Rough figures, taken from calculations and perturbed at random

Q: What does approximate HSE06 give for Mg in place of one Hf atom paired with Ta replacing a Hf atom in HfO2 (Pca21) (remark: some electrons of Mg_Hf–Ta_Hf(-6) may be the host's own; Mg_Hf–Ta_Hf(-6) may not be converged; some electrons of Ta_Hf(-4) may be the host's own)?
A: The association energy for Mg_Hf(-2) + Ta_Hf(-4) → Mg_Hf–Ta_Hf(-6) is -1.02 eV.